KZr$_2$N$_3$ in I4/mmm, (103)-oriented surface
functional: ML-r2SCAN meta-GGA
VBM depth below vacuum: 2.91 eV